* tetragonal CaNi₂Zn₉ (103) surface (space group No. 141): ML-r2SCAN surface energy 1.24 J/m^2